Compound; Symmetry; System; Method; Remark; Result
P-1 In4Sn3O12(01-1) on C2/m Ga2O3(100); -; -; ML-r2SCAN+rVV10 with HSE06 band edges; -; valence band offset ΔEv (positive if lower in Ga₂O₃) 0.09 eV
Ba5SrO6; C2/m; (131) surface, from the bulk band edges; ML-r²SCAN; -; VBM depth below vacuum 3.31 eV
Mg3AsN; Imma; neutral N vacancy, N-rich; ML-r²SCAN; -; defect formation enthalpy ΔHf 4.26 eV
monoclinic NaCaO₂; P2₁/c; -; ML-r2SCAN+U; -; formation enthalpy -2.19 eV/atom
Mo; Im-3m; dilute Cu solute; ML-r²SCAN; -; solution enthalpy referenced to the pure solute element 1.12 eV
amorphous Si17Ge16Se67; -; -; ML-r2SCAN+D3; a learned potential made the glass; formation energy -0.28 eV/atom
trirutile ZnTa₂O₆; -; (100) surface, from the bulk band edges; ML-HSE; -; VBM depth below vacuum 8.89 eV
monoclinic ZnBe₄Te₅; P2₁; -; ML-HSE; -; high-frequency dielectric constant 6.86
La4Zr3O12; P1; interstitial Zr; ML-DD-RSH-CAM; further charges may be stable; trap level Et − Ev (+/0) 5.53 eV
BePd gate electrode on ZrO₂; -; -; ML-r²SCAN; "a learned potential made the glass; this method failed a lab check"; eWF 3.98 eV
orthorhombic BaTh₂Se₅; Fmm2; -; ML-r2SCAN+rVV10; -; direction-averaged phonon thermal conductivity of the isotopically pure crystal at 300 K from the Boltzmann transport equation with r2SCAN 1.22 W/mK
monoclinic La₃AlTiTe₇; C2/m; -; ML-HSE; -; predicted energy band gap 0.95 eV
amorphous Si84Cu16 oxynitride with 28% N; -; -; ML-r2SCAN+rVV10; a learned potential made the glass; formation energy -2.19 eV/atom
cubic Au; Fm-3m; isolated Mn solute atom; ML-r²SCAN; -; solution enthalpy referenced to the pure solute element -0.88 eV
cubic LaPb₃ (100)/orthorhombic Na₂PtO₂ (011) interface; -; -; ML-r2SCAN+rVV10 with HSE06 band edges; this method failed a lab check; n-SBH 1.06 eV
amorphous B49C51 at 2.292 g/cm³; -; -; ML-r²SCAN; a learned potential made the glass; dielectric constant κ (static) 13.4